Machine-learning estimates, not calculations

A complex of gallium substituting for silicon and a missing nitrogen atom in β-Si3N4 was studied in ML-predicted HSE06, where its fixed-charge binding energy for Ga_Si(-1) + v_N(0) → Ga_Si–v_N(-1) equals 0.99 eV. Within surrogate HSE06, a C atom at an interstitial site beside Zn replacing an In atom in zinc-blende InP in F-43m is found to have a E_B (neutral) of 1.55 eV. A nearest-neighbor pair of tellurium replacing a germanium atom and a tin atom occupying a germanium site in diamond-cubic Ge was studied in ML-predicted HSE06, where its energy gain upon Sn_Ge(0) + Te_Ge(+2) → Sn_Ge–Te_Ge(+2) equals 0.06 eV. Se on Si's site next to Y on Si's site in silicon was studied in ML-HSE06, where its binding energy associated with Se_Si(+2) + Y_Si(-1) → Se_Si–Y_Si(+1) equals 1.9 eV. The Nb_Zn substitutional defect and Y on the Zn sublattice on neighbouring sites in wurtzite ZnO in P63mc was studied in ML-predicted HSE06, where its energy gain upon Nb_Zn(+1) + Y_Zn(+1) → Nb_Zn–Y_Zn(+2) equals -0.31 eV. Sb on La's site next to interstitial Cu in A-type La2O3 was studied in ML-HSE06, where its binding energy (attraction positive) for Sb_La(-2) + Cu_i(-1) → Sb_La–Cu_i(-3) equals 0.75 eV. The Sr_Ga-Ti_Ga complex in InGaZnO4 in P2/m (an ordered alloy) was studied in ML-HSE06, where its fixed-charge binding energy (q = +1) equals 0.24 eV. The V_Ga-Ni_i pair in wurtzite GaN in P63mc was studied in estimated HSE06, where its binding energy for v_Ga(0) + Ni_i(+1) → v_Ga–Ni_i(+1) equals 2.88 eV. Within ML-estimated hybrid DFT (HSE06), an interstitial Li atom complexed with an interstitial vanadium atom in hexagonal GeO2 is found to have a binding energy (positive if they attract) (between neutral defects) of 2.19 eV. Within estimated HSE06, the V_Si defect next to one Be atom in place of a host Si atom in α-quartz SiO2 is found to have a binding energy (attraction positive) for Be_Si(-1) + v_Si(0) → Be_Si–v_Si(-1) of 1.82 eV. Within ML-HSE06, a vacant O site in the first coordination shell of one Zn atom in place of a host Sc atom in bixbyite Sc2O3 is found to have a binding energy (positive if they attract) (Zn_Sc(-1) + v_O(-1) → Zn_Sc–v_O(-2)) of 0.89 eV. Be on Sr's site next to Sc on Sr's site in tetragonal SrTiO3 was studied in estimated HSE06, where its reaction energy gain for Be_Sr(+1) + Sc_Sr(+1) → Be_Sr–Sc_Sr(+2) equals 0.01 eV. Within ML-HSE06, P on Mg's site next to interstitial N in MgO in Fm-3m is found to have a binding energy for P_Mg(-1) + N_i(-1) → P_Mg–N_i(-2) of 1.68 eV. The first-neighbour pair formed by a single Al atom replacing Si and one Fe atom in place of a host C atom in 3C-SiC was studied in estimated HSE06, where its binding energy evaluated at the conduction band's bottom equals 0.16 eV. The N_O-Sc_Hf pair in HfO2 in Pca21 was studied in ML-HSE06, where its binding energy for N_O(+1) + Sc_Hf(-1) → N_O–Sc_Hf(0) equals 0.36 eV. Within surrogate HSE06, interstitial Co next to interstitial H in zinc-blende AlAs is found to have a binding energy for E_F pinned at the conduction band's bottom of 0.75 eV. A complex of one Zn atom in place of a host Si atom and substitutional Ag on the Si site at nearest-neighbour separation in sinoite (Si2N2O) was studied in surrogate HSE06, where its stabilization energy of the pair in Ag_Si(-1) + Zn_Si(-1) → Ag_Si–Zn_Si(-2) equals 0.14 eV. Hf substituting for Zr as a nearest neighbour of substitutional As on the Zr site in monoclinic ZrO2 in P21/c was studied in ML-estimated HSE06, where its binding energy (attraction positive) for As_Zr(-3) + Hf_Zr(0) → As_Zr–Hf_Zr(-3) equals 0.05 eV. Nb on Sn's site next to S on O's site in rutile SnO2 was studied in surrogate HSE06, where its association energy for Nb_Sn(+1) + S_O(+4) → Nb_Sn–S_O(+5) equals -0.67 eV. The first-neighbour pair formed by the Ti interstitial and B substituting for Ti in anatase TiO2 was studied in surrogate HSE06, where its energy gain upon B_Ti(0) + Ti_i(+4) → B_Ti–Ti_i(+4) equals 1.24 eV. Within ML-estimated HSE06, a complex of an As atom occupying an O site and substitutional Y on the Al sublattice in α-Al2O3 in R-3c is found to have a binding energy (positive if they attract) (between neutral defects) of 0.27 eV. Within ML-estimated HSE06, one Cl atom in place of a host N atom immediately neighbouring Ga substituting for Al in 2H-AlN is found to have a binding energy, neutral complex from neutral partners of 0.67 eV. Within estimated HSE06, magnesium replacing a zirconium atom next to nitrogen in place of one oxygen atom in HfZrO4 in Pc (an ordered alloy) is found to have a neutral complex dissociation energy of 2.89 eV. Within ML-predicted HSE06, a nearest-neighbor pair of an extra, interstitial Li atom and Ag on the Cu site in cuprite (Cu2O) is found to have an energy released by the reaction Ag_Cu(0) + Li_i(0) → Ag_Cu–Li_i(0) of 0.18 eV. A single Fe atom replacing Al adjacent to one Be atom in an interstitial position in rhombohedral LaAlO3 was studied in ML-HSE06, where its binding energy (positive if they attract) (Fermi level at mid-gap) equals 0.16 eV. Within ML-predicted HSE06, F occupying one O site paired with Cu occupying one Si site at nearest-neighbour distance in zircon, ZrSiO4 is found to have a binding energy (attraction positive) for Cu_Si(0) + F_O(+1) → Cu_Si–F_O(+1) of 1.05 eV. Within estimated HSE06, the K_i defect next to interstitial F in zinc-blende GaP in F-43m is found to have a binding energy (positive if they attract) (between neutral defects) of 2.65 eV. Within surrogate HSE06, substitutional Be on the B sublattice next to Br on the N site in cubic BN is found to have a stabilization energy of the pair in Be_B(-1) + Br_N(0) → Be_B–Br_N(-1) of 0.77 eV. Within surrogate HSE06, O on S's site next to Ti on W's site in 2H-WS2 in P63/mmc is found to have a pair binding energy at total charge -2 of 0.29 eV. Within estimated HSE06, a complex of Fe in place of one In atom and interstitial C in bixbyite In2O3 is found to have a fixed-charge binding energy for Fe_In(0) + C_i(+3) → Fe_In–C_i(+3) of 2.01 eV. Within estimated HSE06, a nearest-neighbor pair of a Be_i interstitial and fluorine substituting for sulfur in molybdenite (MoS2) in P63/mmc is found to have a neutral binding energy of 1.22 eV. The Ga_Te-Cu_i pair in zinc-blende CdTe in F-43m was studied in ML-predicted HSE06, where its binding energy (positive if they attract) (between neutral defects) equals 1.68 eV.